Formula & Symmetry & Theory & Predicted energy gap [eV] \\
\hline
Zr$_{3}$ScGa$_{6}$Ge$_{2}$Ir$_{8}$ & P$\bar{4}$m2, #115 & ML-r²SCAN & 0.00 \\